Estimated by a model fitted to DFT

Formula & Functional & Separation work [J/m2] \\
\hline
P3121 Te(10-10) on P63/mmc InGaO3(0001) & estimated r2SCAN+rVV10 & 0.32 \\
orthorhombic PdGe(011)/rhombohedral Ni3S2(10-11) junction & estimated r2SCAN+rVV10 & 1.34 \\
tetragonal TaMoN(001)/trigonal Ta2C(0001) junction & estimated r2SCAN+rVV10 & 3.11 \\
δ-NbN(100)/hexagonal Hf5Si3(10-10) junction & estimated r2SCAN+rVV10 & 3.39 \\